Estimated by a model fitted to DFT

- hexagonal Ta3AlC2(0001) on a hexagonal PtSb(10-10) substrate: surrogate r²SCAN+rVV10 work of separation 3.1 J/m²
- P4/nmm LaOBr(001) on Fm-3m PbTe(100): surrogate r²SCAN+rVV10 work of separation 0.2 J/m²
- Fm-3m PtIn2(110) on Immm V3B4(001): surrogate r²SCAN+rVV10 work of separation 2.9 J/m²
- P4/mbm YB4(100) on P4/nmm ThOTe(001): surrogate r²SCAN+rVV10 (remark: this method failed a lab check: work of separation) work of separation 0.8 J/m²
- tetragonal Ti4O5(100) on an orthorhombic Nb5B6(010) substrate: surrogate r²SCAN+rVV10 work of separation 3.2 J/m²
- P4132 Nb3Al2C(100) on P6/mmm NdGa2(0001): surrogate r²SCAN+rVV10 work of separation 3.2 J/m²
- P4mm PbTiO3(100) on I-42m Cu2CdSnS4(001): surrogate r²SCAN+rVV10 work of separation 0.8 J/m²
- Fm-3m NiSi2(110) on Pa-3 MgSe2(100): surrogate r²SCAN+rVV10 (remark: this method failed a lab check: work of separation) work of separation 0.7 J/m²
- orthorhombic ZrGe2(010) on an orthorhombic Ge2ON2(110) substrate: surrogate r²SCAN+rVV10 (remark: this method failed a lab check: work of separation) work of separation 2.8 J/m²
- tetragonal Zr9S2(001) on a cubic Sc3InN(100) substrate: surrogate r²SCAN+rVV10 work of separation 2.8 J/m²
- hexagonal CdSe(11-20) on a tetragonal SrWO4(112) substrate: surrogate r²SCAN+rVV10 work of separation 0.6 J/m²
- Hf(0001) on a Li2CO3(001) substrate: surrogate r²SCAN+rVV10 (remark: this method failed a lab check: a work of adhesion's change between two substrates) work of separation 0.5 J/m²
- trigonal HfTe2(0001) on a tetragonal Ba2ZnN2(101) substrate: surrogate r²SCAN+rVV10 (remark: this method failed a lab check: work of separation) work of separation 0.6 J/m²
- rhombohedral Ni3Se2(01-12) on a tetragonal SrGa4(112) substrate: surrogate r²SCAN+rVV10 work of separation 1.3 J/m²
- hexagonal Tm(10-10) on an orthorhombic Si2N2O(110) substrate: surrogate r²SCAN+rVV10 (remark: this method failed a lab check: work of separation) work of separation 3.3 J/m²
- Immm CsS(010) on P-3m1 CaO2H2(0001): surrogate r²SCAN+rVV10 work of separation 0.2 J/m²
- cubic Cs2GeF6(111) on a rhombohedral MoS2(0001) substrate: surrogate r²SCAN+rVV10 work of separation 0.2 J/m²
- F-43m BeSe(100) on Fm-3m LiCl(100): surrogate r²SCAN+rVV10 work of separation 0.6 J/m²
- trigonal Pr2O2Se(01-11) on an orthorhombic CaBr2(110) substrate: surrogate r²SCAN+rVV10 work of separation 0.4 J/m²
- F-43m SiC(110) on R-3 Ba2BiSbO6(11-20): surrogate r²SCAN+rVV10 work of separation 2.1 J/m²
- Pt(111) on TiO2-ended BaTiO3(001) (cubic perovskite structure): surrogate r²SCAN+rVV10 (remark: this method failed a lab check: a work of adhesion's change between two substrates) work of separation 1.4 J/m²
- Im-3m Cs(100) on Fd-3m ZnGa2O4(100): surrogate r²SCAN+rVV10 (remark: this method failed a lab check: work of separation) work of separation 1.6 J/m²
- orthorhombic Ag2BaSnS4(100) on a rhombohedral Sr2NI(0001) substrate: surrogate r²SCAN+rVV10 work of separation 0.8 J/m²
- hexagonal WSe2(0001) on a trigonal CaIr2P2(0001) substrate: surrogate r²SCAN+rVV10 work of separation 0.6 J/m²